Read every value below as a machine-learned estimate of what the stated method would give, not as a calculation or measurement. Some random noise has been added.

As for Re substituting for Ge and one B atom in an interstitial position on neighbouring sites in germanium, the association energy (energy released on pairing, with all species neutral) with estimated HSE06 comes out at 2.6 eV.
For a substitutional C atom at the junction of Bi and Si(111) (remark: an idealized interface), estimated r2SCAN gives the minimum segregation energy (interface minus semiconductor interior, at the most favourable site) as -0.1 eV.
Turning to the Li interstitial and substitutional F on the N site on neighbouring sites in GaN (P63mc), the estimated HSE06 binding energy (separated minus paired, all defects neutral) amounts to 1.0 eV.
Estimated r2SCAN separation energy per unit area (after relaxation, impurity kept on the side that minimizes the energy) for RuAl(110) on TaB(111) (CrB structure) with H at an areal density of 6.9 nm^-2 between them (remark: not checked against measurements): about 2.9 J/m2.
Question: For interstitial Cl in the first coordination shell of Ta occupying one Ti site in rutile TiO2, what is the neutral binding energy (referenced to the two isolated neutral defects, positive if pairing is favoured) in estimated HSE06? Answer: 2.75 eV.
As for NiAl(110)/LaAlO3(10-10) (rhombohedral perovskite structure) with O at 0.38 monolayer coverage between film and substrate (remark: this method failed a lab check: a work of adhesion's change between two substrates), the relaxed work of separation with estimated r2SCAN+rVV10 comes out at 1.4 J/m².
Estimated r2SCAN interface segregation energy (referenced to the dopant inside the semiconductor, negative if the best interface site attracts it) for Ga on the Si sublattice at the Sr (fcc)/SiGe(001) interface (remark: an idealized interface): about -0.67 eV.
The predicted relaxed work of adhesion for a layer of Au(111) on a substrate of TiSi2(010) (C49 structure) with S at 0.56 monolayer coverage sandwiched between them (remark: not checked against measurements), using estimated r2SCAN, is about 0.1 J/m2.
The estimated r2SCAN value of the work of separation after relaxation for the interface between Sr(001) and TiC(001) (rock salt structure) containing 13.4 atoms/nm² of Mg (remark: not checked against measurements) is 1.19 J/m2.
For an interface holding 2.3e14 Cl atoms per square centimetre between Ag(001) and Ti2N(101) (anti-rutile structure) (remark: this method has passed no lab check, and failed one on pairs that react), the relaxed work of separation expected from estimated r2SCAN+rVV10 is about 1.2 J/m2.
Question: For an overlayer of W(110) on TiSi-ended Mn5Si3-type Ti5Si3(10-11) with 4.1 Zr atoms per square nanometre at the buried interface (remark: not checked against measurements), what is the relaxed work of separation (cost per unit area of detaching the film, with the impurity on the more favourable face) in estimated r2SCAN? Answer: 3.5 J/m2.
Within the estimated HSE06 approximation, the neutral-pair binding energy (positive when the pair is more stable than its separate neutral parts) for the Hf interstitial immediately neighbouring Re occupying one Ge site in SiGe, ordered as zinc blende (the real alloy is random) takes the value 2.14 eV.
Here the work of separation after relaxation for Pt(111) on α-cristobalite-type SiO2(101) with 4.9e14 atoms/cm² of F where the two meet (remark: this method failed a lab check: a work of adhesion's change between two substrates) is given by estimated r2SCAN+rVV10 as 1.0 J/m².
Modelling Au(001) bonded to MgGa2O4(001) (spinel structure) with Mg at a dose of 4.3e14 cm^-2 in between (remark: this method failed a lab check: a work of adhesion's change between two substrates) with estimated r2SCAN+rVV10, one finds that the relaxed separation energy per unit area is 1.8 J/m².
In the case of the 1NN complex of one Li atom in an interstitial position with C at a site normally held by W in bulk 2H-WSe2, the neutral-state binding energy from estimated HSE06 is 1.8 eV.
